LiMn<sub>3</sub>P<sub>3</sub>H<sub>2</sub>O<sub>12</sub> (space group Amm2, No. 38) by ML-r2SCAN+U -> hole effective mass m<sub>h</sub>* 9.9 m0
Mg<sub>2</sub>CrH<sub>7</sub> (space group C2/c, No. 15) by ML-r²SCAN -> hole effective mass m<sub>h</sub>* 8.8 m0
Zr<sub>3</sub>In/c-BN(001) by ML-r2SCAN with HSE06 band edges (remark: this method failed a lab check) -> Schottky barrier height for electrons 3.08 eV
Sn(100) on La2SiO5(−101) (X1 oxyorthosilicate structure) by ML-r2SCAN+rVV10 (remark: this method failed a lab check) -> work of interfacial separation per unit area 0.60 J/m²
amorphous Te<sub>53</sub>Ge<sub>16</sub>Se<sub>16</sub>As<sub>15</sub> by ML-r2SCAN+D3 (remark: a learned potential made the glass) -> estimated bandgap energy with band tails omitted 1.09 eV
AuPt/HfO<sub>2</sub> gate stack, with 7 O/nm² at the interface by ML-r²SCAN (remark: a learned potential made the glass; this method failed a lab check) -> effective gate work function φ<sub>m</sub>,eff 6.36 eV
HfGeSe4 (space group C2/m), at 300 K by ML-r2SCAN+rVV10 -> phonon thermal conductivity of the isotopically pure crystal 3.19 W/m·K
amorphous Al<sub>2</sub>O<sub>3</sub>-SiO<sub>2</sub>-Y<sub>2</sub>O<sub>3</sub> (41.3 mol% SiO<sub>2</sub> and 15.9 mol% Y<sub>2</sub>O<sub>3</sub>, balance Al<sub>2</sub>O<sub>3</sub>) by an ML model of a learned potential -> ρ 3.24 g/cm3
amorphous Ge59Hf29As12 oxide by ML-r²SCAN (remark: a learned potential made the glass) -> total dielectric constant (electronic + ionic) 9.2
amorphous SiO<sub>2</sub>/HfO<sub>2</sub> with a mixed-oxide dipole layer (75% Ge, 25% Rb) by ML-r²SCAN (remark: a learned potential made the glass; this method failed a lab check; the HfO2 is largely crystalline) -> threshold voltage shift -0.700 V
RbCdAs (space group P63/mmc), temperature: 300 by ML-r2SCAN+rVV10 -> directionally averaged lattice thermal conductivity κ<sub>l</sub> at 300 K for a monoisotopic composition (Peierls–Boltzmann equation, r2SCAN) 2.21 W/m·K
Gd(OH)<sub>2</sub>Cl (space group Cmce, No. 64) by ML-HSE -> estimated bandgap energy 6.14 eV
Pd<sub>3</sub>GeO<sub>8</sub> (space group C2/m, No. 12) by ML-HSE -> formation enthalpy -0.62 eV per atom
CoSiGe (space group R-3, No. 148) by ML-r²SCAN -> average linear thermal expansion coefficient at 300 K 10.5 ppm/K
Al, dilute Mg solute by ML-r²SCAN -> ΔH<sub>sol</sub> (elemental solute reference) 0.29 eV
Cu<sub>2</sub>WS<sub>4</sub> (space group I-42m, No. 121), W antisite on the S site (W<sub>S</sub>), optimal growth conditions for forming the defect by ML-r2SCAN+rVV10 with HSE06 band edges (remark: further charges may be stable) -> ΔH<sub>f</sub> (E<sub>F</sub> = E<sub>VBM</sub> + E<sub>g</sub>/2) 7.33 eV
In<sub>4</sub>SnSbAu<sub>10</sub> (space group I4/mcm, No. 140) by ML-r²SCAN -> unscreened plasma frequency 5.02 eV
Pd<sub>5</sub>B<sub>2</sub>/diamond(111) by ML-r²SCAN -> specific interfacial energy 3.71 J/m²
Tl<sub>2</sub>Y<sub>2</sub>Te<sub>3</sub>Se(11-20) surface (space group P3m1, No. 156), from the bulk band edges by ML-HSE -> VBM depth below vacuum 4.33 eV
Sc8MnAl4In10Ni (space group P-3m1) by ML-r²SCAN -> formation enthalpy -0.46 eV per atom
KAg<sub>3</sub>Au<sub>2</sub> (space group Cmmm, No. 65) by ML-r²SCAN -> electrical resistivity at 300 K 8.6 μΩ cm
1L-HfSe<sub>2</sub> on a RuAl(110) electrode by ML-r2SCAN+rVV10 -> energy per unit area to separate the interface into unrelaxed slabs 1.21 J/m²
amorphous S67Ta20Y13 oxynitride with 9% N by ML-r²SCAN (remark: a learned potential made the glass) -> estimated band gap including tail states 3.09 eV
Na<sub>4</sub>BaTi<sub>2</sub>Ge<sub>10</sub>B<sub>2</sub>O<sub>30</sub> (space group P-1, No. 2) by ML-r2SCAN+rVV10 -> bulk modulus 82 GPa
As<sub>3</sub>PH<sub>18</sub>N<sub>2</sub>O<sub>16</sub> (space group R3, No. 146) by ML-r2SCAN+rVV10 -> hole effective mass m<sub>h</sub>* 25.3 m0
In<sub>0.6875</sub>Ga<sub>0.3125</sub>As<sub>0.5</sub>P<sub>0.5</sub>–InGaAs (In content 93.75%) heterointerface, pseudomorphic on GaSb(001) by ML-HSE06 with spin–orbit coupling (remark: this method failed a lab check) -> band offset CBM(second layer) − CBM(first layer) -0.25 eV
P4/nmm HfSiS(001) on Pnma SrV2O6(001) by ML-r2SCAN+rVV10 with HSE06 band edges (remark: this method failed a lab check) -> Schottky barrier height for electrons 0.53 eV
PtAu (space group Pmma, No. 51), neutral missing Au atom (v<sub>Au</sub>), Au-rich by ML-r²SCAN -> formation energy E<sub>f</sub> 0.72 eV
Sc<sub>5</sub>Be<sub>2</sub>Bi(310) surface (space group I4/mcm, No. 140) by an ML model of the study of adsorption in HSE06+D4 (starting from r2SCAN's structures) -> adsorption energy ΔE_H calculated with HSE06+D4 -1.37 eV
amorphous Lu<sub>2</sub>O<sub>3</sub>-TiO<sub>2</sub> (38.9 mol% Lu<sub>2</sub>O<sub>3</sub>, balance TiO<sub>2</sub>) by ML-r2SCAN+rVV10 (remark: a learned potential made the glass) -> energy of formation -3.60 eV per atom
NaMg2Zr3CuAu2 (space group C2/m) by ML-r²SCAN -> formation enthalpy -0.34 eV per atom
Au3Pd on amorphous Al2O3 by ML-r²SCAN (remark: a learned potential made the glass; this method failed a lab check) -> effective gate work function φ<sub>m</sub>,eff 5.13 eV